Compound; Method; Remark; Result
P4mm BaTiO3(100) on P42/nmc Nb4O5(100); ML-r2SCAN+rVV10; this method failed a lab check; W_sep 3.15 J/m²
crystalline Sr3MoC4/ZrO2, with 7 interfacial O atoms per nm²; ML-r2SCAN; a learned potential made the glass; work of adhesion Wad for rigid separation 2.97 J/m²